Machine-learning estimates for known or invented materials:

| crystal | functional | remark | ideal work of separation (W_sep) [J/m2] |
|---|---|---|---|
| Ir (111) deposited on ZnTiO3 (0001) | ML-r2SCAN+rVV10 | this method failed a lab check | 1.13 |
| CuPd(110) on LiGaO2(010) (β-NaFeO2 structure) | ML-r2SCAN+rVV10 | this method failed a lab check | 1.38 |
| CuPd (110) deposited on Al-terminated AlB2 (0001) | ML-r2SCAN+rVV10 | this method failed a lab check | 3.66 |
| Ni (111) deposited on Ti2N (101) | ML-r2SCAN+rVV10 | this method failed a lab check | 3.63 |
| RuAl (110) deposited on ZrN (001) | ML-r2SCAN+rVV10 | this method failed a lab check | 3.06 |
| Sr (001) deposited on MoSi2 (110) | ML-r2SCAN+rVV10 | this method failed a lab check | 1.66 |
| Ag (111) deposited on Mo-terminated MoC (0001) | ML-r2SCAN+rVV10 | this method failed a lab check | 2.97 |
| Rh(111) on Li2O(111) (antifluorite structure) | ML-r2SCAN+rVV10 | this method failed a lab check | 0.78 |
| Os (0001) deposited on LaGaO3 (120) | ML-r2SCAN+rVV10 | this method failed a lab check | 1.61 |
| TiN(001) on LaB6(111) (calcium hexaboride structure) | ML-r2SCAN+rVV10 | this method failed a lab check | 1.20 |
| Ni (111) deposited on B2O3 (01−11) | ML-r2SCAN+rVV10 | this method failed a lab check | 0.54 |
| Ag(001) on Al2SiO5(101) (andalusite structure) | ML-r2SCAN+rVV10 | this method failed a lab check | 0.60 |